Estimates, from a fitted model

For each compound: ML-estimated formation enthalpy [eV/atom]; ML-estimated thermal conductivity [W/(m K)]; ML-estimated bulk modulus B [GPa]; ML-estimated average atomic volume [Å³]
AgYbH4 | -0.27 2.36 49 10.5
Eu(BS2)3 | -1.0 2.49 45 18.4
LiZnF3 | -2.9 3.65 79 10.3
Ta0.6Zr0.4Co2 | -0.29 10.4 220 13.3
V2P | -0.8 19.5 190 12.8
CoBr3 | -0.59 1.28 15 26
GeS3 | -0.35 3.42 14 25
YbAg4 | -0.18 65 77 20
O18V8Zr | -2.6 2.63 150 11.0
HfV | -0.06 15.0 110 18.1
SiSb4O8 | -1.8 1.76 38 15.5
H2Se | -0.06 4.19 7.9 17.2
MgSi | -0.10 17.6 61 19.1
V6Si2O19 | -2.5 3.04 46 13.4
GdTaC3O7 | -2.2 2.66 60 14.5
F6K2Mg | -2.8 2.42 29 14.3
YbFeF6 | -3.4 2.52 25 14.4
Ni2MnO4 | -1.6 6.8 180 9.9
Y1.98Co0.02O3 | -3.9 9.7 150 14.8
Co2Ge5 | -0.14 12.1 130 15.0
GaZr3F15 | -3.7 2.41 70 13.0
Sc2Se3 | -1.9 2.88 56 24
La3BiTe7 | -1.3 5.2 49 32
Nd3Ge2Se8I | -1.3 0.63 45 27
Au2Mo3O12 | -1.4 3.04 36 14.7
Li4SiO4 | -2.7 4.27 90 9.2
Ga6GeSe10 | -0.72 1.36 41 25
CrBr6 | -0.56 0.86 9 31
Ag0.81Ge0.19 (P63/mmc) | 0.03 45.1 90 16.9
K3WNO3 | -1.8 1.30 29 19.8
I2O7 | -0.14 5.6 28 14.4
Ho2Rh3Br15 | -1.2 0.81 15 29